| Formula | Symmetry | Method | Electron effective mass m* [m₀] |
|---|---|---|---|
| triclinic C13H21ClO4 | #2 | ML-r2SCAN+rVV10 | 11 |
| monoclinic CsNb3VCl11 | #14 | ML-r2SCAN+U | 24 |
| orthorhombic HoInTi2O8 | #57 | ML-r2SCAN+U | 2.5 |
| CuGaS2 | P-4m2 | ML-r2SCAN+rVV10 | 0.18 |
| YCuTeSe | P21/c | ML-r2SCAN, without spin-orbit coupling, over all directions | 0.5 |
| tetragonal ordered Mg0.75Hg0.25SO4 | #115 | ML-r²SCAN | 0.8 |
| tetragonal PbPr2S4 | #122 | ML-r2SCAN+rVV10 | 0.7 |
| PtAgF6 | C2/c | ML-r²SCAN | 8 |
| Cs2VW3O12 | R-3m | ML-r2SCAN+U | 1.5 |
| monoclinic Ce2UTl3Cr3P6S27 | #11 | ML-r²SCAN | 24 |
| YAsTe3 | R-3 | ML-r2SCAN+rVV10 | 0.5 |
| Si8H14F3AsS | P-1 | ML-r2SCAN+rVV10 | 1.7 |
| BiSc3(BO3)4 | P1 | ML-r²SCAN | 2.3 |
| Rb2FeF4 | I4/mmm | ML-r2SCAN+U | 0.5 |
| orthorhombic Ge2BeHfS5 | #36 | ML-r²SCAN | 0.6 |
| monoclinic C6H6ClN5 | #4 | ML-r2SCAN+rVV10 | 6 |